Machine-learning estimates, not calculations

P63/mmc Pt2B(0001) on Pnma TiSi(110)
functional: surrogate r²SCAN+rVV10
ideal work of separation (W_sep): 3.47 J/m²

Fd-3m SrPd₂(111)/P6₃mc ZnO(0001)A stack
functional: surrogate r²SCAN+rVV10
remark: this method failed a lab check: work of separation
ideal work of separation (W_sep): 2.45 J/m²

P-6m2 MoP(10-10)/I4/mcm Ta₂Si(211) stack
functional: surrogate r²SCAN+rVV10
ideal work of separation (W_sep): 3.36 J/m²

CuAu(101) in contact with NaTaO₃(010) (orthorhombic perovskite type)
functional: surrogate r²SCAN+rVV10
remark: this method failed a lab check: a work of adhesion's change between two substrates
separation work: 0.63 J/m²

Pm-3m TbZn(110)/P6₃/mmc Ti(10-10) stack
functional: surrogate r²SCAN+rVV10
ideal work of separation (W_sep): 3.05 J/m²

Pnma LaGaO₃(100)/Fm-3m Li₂O(111) stack
functional: surrogate r²SCAN+rVV10
ideal work of separation (W_sep): 0.7 J/m²

P6/mmm TaB₂(0001)/Pbcn Mo₂C(010) stack
functional: surrogate r²SCAN+rVV10
ideal work of separation (W_sep): 5.37 J/m²

R-3m Bi(0001)/P2₁/m Ir₄Si₅(001) stack
functional: surrogate r²SCAN+rVV10
ideal work of separation (W_sep): 1.08 J/m²

F-43m BeTe(110)/Fm-3m Li₂Te(110) stack
functional: surrogate r²SCAN+rVV10
ideal work of separation (W_sep): 0.2 J/m²

Fm-3m PbTe(100)/P-4m2 InGaAs₂(100) [zincblende (110)] stack
functional: surrogate r²SCAN+rVV10
ideal work of separation (W_sep): 0.44 J/m²

Sr(111) in contact with ZrSi(210) (FeB type)
functional: surrogate r²SCAN+rVV10
remark: this method has passed no lab check, and failed one on pairs that react
separation work: 1.57 J/m²

Cmcm LaRh(010)/C2/m As₂Te₃(100) stack
functional: surrogate r²SCAN+rVV10
remark: this method failed a lab check: work of separation
ideal work of separation (W_sep): 1.37 J/m²